Estimates, from a fitted model

Columns: ML-estimated static dielectric constant; ML-estimated bulk modulus [GPa]; ML-estimated thermal conductivity [W/(m K)]; ML-estimated formation enthalpy [eV/atom]
KNdP2H2CS4.9O2.1 [#14] = 7.9, 22.6, 1.1, -1.22
CSe2 = 4.0, 5.8, 4.4, 0.55
Cu2TeCl2O3 = 9, 36.0, 1.7, -0.92
Sr0.47PdPb0.47O2 [Imma] = 20, 115, 3.1, -1.38
ClF5 = 4.1, 8.1, 1.1, -0.71
F9FeK4OZn2 = 7.7, 55, 1.9, -2.73
NaO12Se2Ta3 = 26, 67, 1.9, -2.27
Sr2MgTeO6 = 14, 140, 3.5, -2.66
Pr2MnCoO6 = 18, 161, 2.6, -2.80
C2CuO6Rb2 [#43] = 5.3, 31.2, 1.7, -1.66
Cl17Re2Sc3 = 5.4, 13.7, 1.4, -1.59
Ga2Mg3O6 [#58] = 9, 153, 7.5, -2.73
HNaO3Pb = 14, 60, 1.8, -1.24
SrCaClF3 = 9, 64, 2.1, -3.89
Ce3GdO6 = 21, 118, 2.7, -3.78
Al0.0943Fe0.8487O = 17, 166, 3.7, -1.70